Predictions of a model fitted to DFT for possibly hypothetical materials (not first-principles results)

[ML-r²SCAN with hybrid band edges] amorphous Nd0.6Al0.4O1.5 on GaN (remark: a learned potential made the glass; this method failed a lab check; 4f levels left out): conduction band offset (barrier for electrons) = 1.82 eV
[ML-r²SCAN with hybrid band edges] amorphous Si0.8B0.2S1.63N0.18 on GaN (remark: a learned potential made the glass; this method failed a lab check): conduction band offset (barrier for electrons) = 2.49 eV
[ML-r²SCAN with hybrid band edges] a-InDyO3/4H-SiC heterojunction (remark: a learned potential made the glass; this method failed a lab check; 4f levels left out): conduction band offset (barrier for electrons) = -1.46 eV
[ML-r²SCAN with hybrid band edges] a-N0.8Nb0.2O2.5/single-layer MoS2 heterojunction (remark: a learned potential made the glass; this method failed a lab check): conduction band offset (barrier for electrons) = 0.90 eV
[ML-r²SCAN with hybrid band edges] a-Sn0.5Mg0.5O0.91N0.39/InGaAs2 heterojunction (remark: a learned potential made the glass; this method failed a lab check): conduction band offset (barrier for electrons) = 0.32 eV
[ML-r²SCAN with hybrid band edges] amorphous Ta1O1.82N0.45 on InGaSb2 (remark: a learned potential made the glass; this method failed a lab check): conduction band offset (barrier for electrons) = 1.69 eV
[ML-r²SCAN with hybrid band edges] a-V0.8Ta0.2O2.5/4H-SiC heterojunction (remark: a learned potential made the glass; this method failed a lab check): conduction band offset (barrier for electrons) = -0.11 eV
[ML-r²SCAN with hybrid band edges] amorphous In0.7Er0.3O1.5 on GaN (remark: a learned potential made the glass; this method failed a lab check; 4f levels left out): conduction band offset (barrier for electrons) = -1.06 eV
[ML-r²SCAN with hybrid band edges] a-Al0.5Ba0.5O1.07N0.12/4H-SiC heterojunction (remark: a learned potential made the glass; this method failed a lab check): conduction band offset (barrier for electrons) = 0.47 eV
[ML-r²SCAN with hybrid band edges, after melting in r²SCAN] a-GeO2/single-layer MoS2 heterojunction (remark: this method failed a lab check): conduction band offset (barrier for electrons) = 0.82 eV
[ML-r²SCAN with hybrid band edges] amorphous Si0.8Ta0.2O2.1 on InGaSb2 (remark: a learned potential made the glass; this method failed a lab check): conduction band offset (barrier for electrons) = 3.41 eV
[ML-r²SCAN with hybrid band edges] a-Sc0.9Sr0.1O1.45/GaN heterojunction (remark: a learned potential made the glass; this method failed a lab check): conduction band offset (barrier for electrons) = 1.80 eV
[ML-r²SCAN with hybrid band edges] a-SiTiO4/single-layer MoS2 heterojunction (remark: a learned potential made the glass; this method failed a lab check): conduction band offset (barrier for electrons) = 1.19 eV
[ML-r²SCAN with hybrid band edges] a-Zr0.9B0.1O1.95/single-layer WSe2 heterojunction (remark: a learned potential made the glass; this method failed a lab check): conduction band offset (barrier for electrons) = 1.04 eV
[ML-r²SCAN with hybrid band edges] a-LuTaO4/GaN heterojunction (remark: a learned potential made the glass; this method failed a lab check): conduction band offset (barrier for electrons) = 1.62 eV
[ML-r²SCAN with hybrid band edges] a-MgO0.86N0.1/single-layer WSe2 heterojunction (remark: a learned potential made the glass; this method failed a lab check): conduction band offset (barrier for electrons) = 1.95 eV
[ML-r²SCAN with hybrid band edges] a-Ta0.8La0.2O2.3/InAs heterojunction (remark: a learned potential made the glass; this method failed a lab check): conduction band offset (barrier for electrons) = 2.82 eV
[ML-r²SCAN with hybrid band edges] a-P0.6Mg0.4O1.9/single-layer WSe2 heterojunction (remark: a learned potential made the glass; this method failed a lab check): conduction band offset (barrier for electrons) = 2.45 eV
[ML-r²SCAN with hybrid band edges] a-Ta0.9Sr0.1O1.71N0.43/GaN heterojunction (remark: a learned potential made the glass; this method failed a lab check): conduction band offset (barrier for electrons) = 0.94 eV
[ML-r²SCAN with hybrid band edges] a-Al0.9Si0.1O1.55/InAs heterojunction (remark: a learned potential made the glass; this method failed a lab check): conduction band offset (barrier for electrons) = 3.78 eV
[ML-r²SCAN with hybrid band edges] a-ZrO2/GaP heterojunction (remark: a learned potential made the glass; this method failed a lab check): conduction band offset (barrier for electrons) = 0.91 eV
[ML-r²SCAN with hybrid band edges] a-B0.6Ge0.4O1.7/4H-SiC heterojunction (remark: a learned potential made the glass; this method failed a lab check): conduction band offset (barrier for electrons) = 1.93 eV
[ML-r²SCAN with hybrid band edges] a-SrZrO3/4H-SiC heterojunction (remark: a learned potential made the glass; this method failed a lab check): conduction band offset (barrier for electrons) = 0.11 eV
[ML-r²SCAN with hybrid band edges] a-Nd0.7Tb0.3O1.5/4H-SiC heterojunction (remark: a learned potential made the glass; this method failed a lab check; 4f levels left out): conduction band offset (barrier for electrons) = -0.26 eV
[ML-r²SCAN with hybrid band edges] a-Sn0.7La0.3O1.85/InP heterojunction (remark: a learned potential made the glass; this method failed a lab check): conduction band offset (barrier for electrons) = 0.18 eV
[ML-r²SCAN with hybrid band edges] a-ErScO3/GaN heterojunction (remark: a learned potential made the glass; this method failed a lab check; 4f levels left out): conduction band offset (barrier for electrons) = 1.55 eV
[ML-r²SCAN with hybrid band edges] a-LaO1.29N0.14/GaN heterojunction (remark: a learned potential made the glass; this method failed a lab check): conduction band offset (barrier for electrons) = 1.16 eV
[ML-r²SCAN with hybrid band edges] amorphous Si0.9Sc0.1O1.95 on Si3Ge (remark: a learned potential made the glass; this method failed a lab check): conduction band offset (barrier for electrons) = 3.34 eV
[ML-r²SCAN with hybrid band edges] amorphous Sc0.6Hf0.4S1.7 on GaN (remark: a learned potential made the glass; this method failed a lab check): conduction band offset (barrier for electrons) = 0.96 eV
[ML-r²SCAN with hybrid band edges] a-Hf0.9Ta0.1O1.49N0.37/AlGaAs2 heterojunction (remark: a learned potential made the glass; this method failed a lab check): conduction band offset (barrier for electrons) = 0.80 eV
[ML-r²SCAN with hybrid band edges] amorphous La0.9Sc0.1O1.5 on monolayer MoTe2 (remark: a learned potential made the glass; this method failed a lab check): conduction band offset (barrier for electrons) = 3.20 eV
[ML-r²SCAN with hybrid band edges] amorphous Ta2Te5 on SiGe3 (remark: a learned potential made the glass; this method failed a lab check): conduction band offset (barrier for electrons) = 1.27 eV